Surrogate-model predictions for materials that may not exist

1. a-AsSeS (atomic ratio As:Se:S = 74:3:23): an ML model of a learned potential mass density (ρ) 3.97 g/cm³
2. a-SiAsS (atomic ratio Si:As:S = 19:23:58): an ML model of a learned potential mass density (ρ) 2.26 g/cm³
3. a-SbSeS (atomic ratio Sb:Se:S = 19:54:27): an ML model of a learned potential mass density (ρ) 4.21 g/cm³
4. a-SiAsSbTeS (atomic ratio Si:As:Sb:Te:S = 15:14:20:5:46): an ML model of a learned potential mass density (ρ) 3.32 g/cm³
5. amorphous As84Y16 oxide: an ML model of a learned potential mass density (ρ) 3.78 g/cm³
6. amorphous Al83Si17 oxynitride with 27% N: an ML model of a learned potential mass density (ρ) 2.93 g/cm³
7. amorphous Ge65Al21Ta14 oxynitride with 38% N: an ML model of a learned potential mass density (ρ) 4.55 g/cm³
8. a-GeAsTeSe (atomic ratio Ge:As:Te:Se = 20:30:38:12): an ML model of a learned potential mass density (ρ) 4.96 g/cm³
9. a-Si27.4Ti6.3Mg3.3O47.2N15.7: an ML model of a learned potential mass density (ρ) 2.70 g/cm³
10. a-Si18.8Al14.9Sc2.5O63.8: an ML model of a learned potential mass density (ρ) 2.51 g/cm³
11. a-SbSe (atomic ratio Sb:Se = 49:51): an ML model of a learned potential mass density (ρ) 5.35 g/cm³
12. a-Sr24.8Ga23.8O33.4N18: an ML model of a learned potential mass density (ρ) 4.39 g/cm³
13. a-SiSbSeS (atomic ratio Si:Sb:Se:S = 19:8:9:64): an ML model of a learned potential mass density (ρ) 2.36 g/cm³
14. amorphous Si87Ti8Al5 oxynitride with 36% N: an ML model of a learned potential mass density (ρ) 2.66 g/cm³
15. a-SbNTeSe (atomic ratio Sb:N:Te:Se = 17:8:65:10): an ML model of a learned potential mass density (ρ) 5.69 g/cm³
16. amorphous Ge21Te79: an ML model of a learned potential mass density (ρ) 5.38 g/cm³
17. a-SiSbSeS (atomic ratio Si:Sb:Se:S = 9:33:18:40): an ML model of a learned potential mass density (ρ) 3.93 g/cm³
18. a-Ga30Ta5.2Ti2.2O62.5: an ML model of a learned potential mass density (ρ) 4.86 g/cm³
19. amorphous La0.77Si0.18Ti0.05Ox: an ML model of a learned potential mass density (ρ) 5.54 g/cm³
20. a-Si16.8Al9.1Ta7.7O66.4: an ML model of a learned potential mass density (ρ) 3.47 g/cm³
21. a-SeS (atomic ratio Se:S = 29:71): an ML model of a learned potential mass density (ρ) 2.61 g/cm³
22. amorphous Se6Ge5Sb2Te87: an ML model of a learned potential mass density (ρ) 5.70 g/cm³
23. amorphous Si52Ta28Ti10Mg10 oxynitride with 36% N: an ML model of a learned potential mass density (ρ) 4.48 g/cm³
24. amorphous As75Y25 oxide: an ML model of a learned potential mass density (ρ) 3.98 g/cm³
25. a-Si23.7Mg15.2O58N3.1: an ML model of a learned potential mass density (ρ) 2.55 g/cm³
26. amorphous Si72La28 oxide: an ML model of a learned potential mass density (ρ) 3.43 g/cm³
27. a-SiTeSeS (atomic ratio Si:Te:Se:S = 9:67:18:6): an ML model of a learned potential mass density (ρ) 4.98 g/cm³
28. a-Si31.8Y2.5Ta1.4O50.7N13.5: an ML model of a learned potential mass density (ρ) 2.86 g/cm³
29. a-Ga23.7Ta11.7O64.7: an ML model of a learned potential mass density (ρ) 5.34 g/cm³
30. a-Si23Y9.1Ta4.4O48.9N14.6: an ML model of a learned potential mass density (ρ) 3.98 g/cm³
31. a-Mg24.2Si15.8Al1.7O58.3: an ML model of a learned potential mass density (ρ) 2.73 g/cm³
32. amorphous Ga16Se84: an ML model of a learned potential mass density (ρ) 4.28 g/cm³